Estimates, from a fitted model

Columns: ML-estimated band-gap energy [eV]; ML-estimated melting point T_m [K]; ML-estimated high-frequency dielectric constant; ML-estimated average volume per atom [Å³]; ML-estimated ΔH_f [eV/atom]
PdS<sub>1.5</sub>O<sub>0.5</sub> | 1.2 910 10.3 18.32 -0.37
S<sub>0.9</sub>O<sub>0.1</sub> | 2.7 350 4.59 24.6 -0.16
Ca<sub>2</sub>ZnAs<sub>1.8</sub>Ge<sub>0.2</sub> | 1.3 1500 9.5 23.4 -0.98
ordered AgGaSe<sub>0.5</sub>S<sub>1.5</sub> | 2.4 1200 6.0 22.0 -0.60
CaGaIn<sub>0.8</sub>Al<sub>0.2</sub>Se<sub>4</sub> | 2.5 1200 6.0 26.2 -1.16
La0.92Sm0.08GaTeO6 | 4.5 1800 3.59 13.24 -2.35
Ba2Ti6.9V0.1O16 | 3.1 1800 5.0 12.22 -3.34
Cs<sub>2</sub>SnI<sub>5.49</sub>Br<sub>0.51</sub> | 1.2 720 4.66 43.9 -1.10
CsSbSn | 0.57 870 10.8 40.8 -0.42
Hf<sub>4</sub>ScBaN<sub>7</sub> | 2.2 2700 7.2 13.59 -1.82
Mo0.69Ru0.31Se1.2S0.8 | 1.2 1400 14.6 19.01 -0.68
ScLiCuO<sub>3</sub> | 1.9 1700 4.90 10.17 -2.46
Na5Li3Zn3Bi2Se10 | 1.5 1000 6.6 23.4 -0.95
Pb<sub>0.1</sub>Ba<sub>0.9</sub>Er<sub>2</sub>Se<sub>4</sub> | 2.0 1800 6.4 27.7 -2.13
Yb0.27Er0.73VO4 | 3.6 2000 3.85 13.17 -3.18
ordered GaSb<sub>0.875</sub>P<sub>0.125</sub> | 0.76 980 13.9 27.3 -0.24
Se<sub>0.12</sub>Te<sub>0.88</sub> | 0.50 670 23.0 32.6 -0.03
P<sub>2</sub>Pt<sub>3</sub>S<sub>8</sub> | 2.1 920 6.5 22.7 -0.38
PrSr2P2S7 | 3.2 1300 5.1 24.1 -1.55
KO<sub>4</sub>Se | 4.3 620 2.49 16.32 -1.14
La<sub>2</sub>ZrSe<sub>5</sub> | 1.1 1900 10.0 24.5 -2.01
ZnSe<sub>0.8</sub>Mn<sub>0.2</sub> | 2.4 1400 6.6 22.2 -0.73
Nb<sub>2</sub>AgPO<sub>10</sub> | 2.3 1100 4.26 14.53 -2.23
PrEuAgS<sub>3</sub> | 1.8 1500 6.8 23.7 -1.86